Estimates, from a fitted model

Each compound, then its ML-estimated thermal conductivity [W/(m K)]
Rb4B9S8.95Se0.05 is 2.53
BeGeAs2 is 37.1
LiY0.95Er0.05F4 is 5.1
Ba3MgF8 is 2.13
DyRu4As12 is 3.15
Co0.81Fe2.19O4 is 8.1
Sr2DySbO6 is 2.70
GePbS2 is 0.84